Surrogate-model predictions

crystal; space group; case; method; remark; result
HfO2; Pca21; C on O's site next to Te on O's site; ML-predicted hybrid DFT (HSE06); shallow levels aren't counted; charge-state transition level (4+/2+) referenced to the VBM 2.67 eV
β-Ga2O3; #12; Ga interstitial next to Li at an interstitial site (Ga_i–Li_i); ML-predicted hybrid DFT (HSE06); -; association energy (isolated defects minus complex) for EF = Ev + Eg/2 -0.84 eV
theta-Al2O3; C2/m; Na on Al's site next to Si on O's site; ML-predicted hybrid DFT (HSE06); -; association energy (isolated defects minus complex) for Na_Al¹⁺ + Si_O⁴⁺ ⇌ (Na_Al–Si_O)⁵⁺ 6.02 eV
cubic diamond (C); -; substitutional P next to Cu at an interstitial site (P_C–Cu_i); ML-hybrid DFT (HSE06); -; association energy (isolated defects minus complex) for P_C¹⁺ + Cu_i⁰ ⇌ (P_C–Cu_i)¹⁺ 0.18 eV